Machine-learning estimates (not calculations):

C12H20S6 in No. 88 was studied in ML-r2SCAN+rVV10, where its electron mass (along c) equals 2.8 m_e.

Li2PdCl6 in No. 139 was studied in ML-r2SCAN+rVV10, where its electron mass (along c) equals 1.0 m_e.

Within ML-r2SCAN+rVV10, RbSbTl2Br6 in No. 146 is found to have an electron mass (along c) of 1.2 m_e.

Within ML-r2SCAN+U, ZnCa7Mn6Cr2O23 in No. 1 is found to have an electron mass (along c) of 1.5 m_e.